Values estimated by a neural network for possibly hypothetical materials.

Crystal; Space group; Method; mh* [m0]
BiRuO4; Pbcn; ML-DFT-r2SCAN; 1.52